Read every value below as a machine-learned estimate of what the stated method would give, not as a calculation or measurement. Some random noise has been added.

At the ML-estimated r2SCAN level, the relaxed film-substrate work of separation for TeO2(101) (paratellurite structure) covered first with 9.3 atoms of B per square nanometre and then with In(101) (remark: not checked against measurements) is 0.32 J/m².
If ML-estimated r2SCAN+rVV10 is used for the TiAl(101)/Ti2N(101) (anti-rutile structure) junction incorporating F at 0.44 monolayer coverage (remark: this method has passed no lab check, and failed one on pairs that react), the resulting work of separation (relaxed separated slabs minus the joined interface, per unit area, with the impurity on its preferred side) is 1.2 J/m².
The entry for an overlayer of Rh(111) on β-YF3-type YF3(010) with O at 0.45 monolayer coverage at the buried interface (remark: not checked against measurements) records the ML-estimated r2SCAN work of separation (relaxed, with the impurity staying on whichever surface gives the lower energy) as 0.1 J/m2.
For Ag(001) on α-cristobalite-type SiO2(111) with S at an areal density of 13.3 nm^-2 trapped beneath the film (remark: not checked against measurements), we find the ML-estimated r2SCAN relaxed work of separation (cost per unit area of detaching the film, with the impurity on the more favourable face) to be 0.22 J/m².
Our ML-estimated r2SCAN estimate of the work of separation (relaxed separated slabs minus the joined interface, per unit area, with the impurity on its preferred side) for Cu(111) on Ti-ended 211 MAX-type Ti2SC(0001) with N at a dose of 8.1e14 cm^-2 trapped beneath the film (remark: not checked against measurements) is 2.2 J/m².
According to ML-estimated r2SCAN+rVV10, the relaxed film-substrate work of separation for Ni(111) deposited over N impurities at 1.2e15 cm⁻² on α-silicon nitride-type Si3N4(0001) (remark: this method failed its lab check) equals 2.2 J/m2.
If ML-estimated r2SCAN+rVV10 is used for a film of Fe(110) on BaO-ended cubic perovskite-type BaTiO3(001) with Cl at a dose of 8.4e14 cm^-2 at the interface (remark: this method failed a lab check: a work of adhesion's change between two substrates), the resulting relaxed work of separation is 0.3 J/m².
Property: work of separation; system: the NiAl(110)-on-molybdenum disilicide-type WSi2(001) interface carrying 6.1 atoms of N per square nanometre (remark: not checked against measurements); ML-estimated r2SCAN value: 2.0 J/m².
Question: For TiN(001) on Si2N2O(110) (sinoite structure) with 11.9 Mn atoms per square nanometre trapped beneath the film (remark: this method failed its lab check), what is the relaxed separation work (lower of the values for leaving the impurity on the film or on the substrate) in ML-estimated r2SCAN+rVV10? Answer: about 3.2 J/m².
The ML-estimated r2SCAN number for the work of separation after relaxation of the Ag(001)/TaN(110) (rock salt structure) stack with 3.7e14 atoms/cm² of O between the layers (remark: not checked against measurements) is 0.9 J/m².
For the Pd(001)/rock salt-type TiN(001) junction incorporating Ti at 0.89 monolayer coverage (remark: this method has passed no lab check, and failed one on pairs that react), the ML-estimated r2SCAN+rVV10 work of separation (relaxed separated slabs minus the joined interface, per unit area, with the impurity on its preferred side) is about 4.1 J/m².
The ML-estimated r2SCAN+rVV10 value of the impurity-modified work of separation for Pb(111) deposited over 1.1e15 C atoms per square centimetre on Ti-ended Mn5Si3-type Ti5Si3(10-11) (remark: this method has passed no lab check, and failed one on pairs that react) is 1.0 J/m².
The ML-estimated r2SCAN+rVV10 relaxed work of adhesion for the Sn(100)-on-TaN(10-11) (ε-TaN structure) interface carrying C at 8.1 atoms per nm² (remark: this method has passed no lab check, and failed one on pairs that react) is 0.4 J/m².
For a system consisting of Hf(0001)/Pd2Si(11-21) (Fe2P structure) with S at 11.3 atoms per nm² between film and substrate (remark: not checked against measurements), the ML-estimated r2SCAN relaxed interfacial work of separation is about 1.03 J/m².
What does ML-estimated r2SCAN give for the work of adhesion (energy per area to part the interface into relaxed surfaces, leaving the impurity where the energy is lower) of a layer of W(110) on a substrate of Fe2P-type Pd2Si(11-21) with an amount of B equivalent to 0.12 ML sandwiched between them (remark: not checked against measurements)? about 3.29 J/m².
Going by ML-estimated r2SCAN+rVV10, the relaxed adhesion energy (work per area to split the interface, minimized over which surface keeps the impurity) for the Pt3Sn(111)/V-ended aluminium diboride-type VB2(0001) interface with N impurities at 3.0e14 cm⁻² (remark: this method has passed no lab check, and failed one on pairs that react) should be about 3.19 J/m2.
What does ML-estimated r2SCAN+rVV10 give for the relaxed work of separation (impurity left on the energetically preferred surface) of an overlayer of TiN(001) on V2C(110) (ζ-Fe2N structure) with 9.2 N atoms per square nanometre at the buried interface (remark: this method has passed no lab check, and failed one on pairs that react)? about 1.36 J/m².
